Estimates, from a fitted model

For each compound: ML-estimated melting point [kelvins]; ML-estimated thermal conductivity [W m⁻¹ K⁻¹]
BaAu0.95Ag0.05 = 1153 10.1
AlH9C3 = 304 3.83
orthorhombic CdTeO4 (cadmium tellurate) [Cmmm] = 1393 9.4
rhombohedral CdCs4Cl6 [R-3c] = 880 0.434
N3Ga5 = 1397 21.0
Ge2Rb2S6Sn = 911 0.90
monoclinic Pd3O4 [P21/c] = 1334 12.5
Re13Sc57 = 1644 8.8
NiInTi = 1348 5.5